Calculated results with some random noise added

Within approximate HSE06, the nearest-neighbour pair of the N monovacancy and substitutional Si on the Al site in wurtzite AlN is found to have a transition level for 0/-1 relative to the VBM of 4.89 eV.